Output of a DFT surrogate for real and hypothetical materials (not first-principles results).

formula & space group & system & method & remark & result \\
\hline
VSnIrO6 & P2_12_12_1, No. 19 & - & ML-r2SCAN+U & - & ΔE to next VB (same spin) 0.00 eV \\
ZnSbCl7 & R3m, No. 160 & - & ML-r2SCAN+rVV10 & - & mean sound speed 1.7 km/s \\
MgMn2GeO6 & P1, No. 1 & - & ML-r2SCAN+U and HSE06 & - & largest thickness-shear coupling k² 4 % \\
VTiMn & I4mm & - & ML-DFT-r2SCAN & - & width of the hyperbolic frequency range 0.00 eV \\
BaMg2SbAs & P4/nmm, No. 129 & - & ML-DFT-r2SCAN & - & K/G 1.6 \\
CaPd4In3 & P4/mmm, No. 123 & - & ML-DFT-r2SCAN & probably metallic, and in good metals electrons carry most of the heat & theoretical minimum κ_L 0.62 W/m-K \\
NiB4O7 & Cmcm, No. 63 & (010) surface plane, from the bulk band edges & ML-DFT-HSE06 & - & electron affinity 3.5 eV \\
VCrGe2 & Amm2, No. 38 & neutral vacant Ge site & ML-DFT-r2SCAN & - & vacancy-induced Δμ_tot 0.55 μ_B \\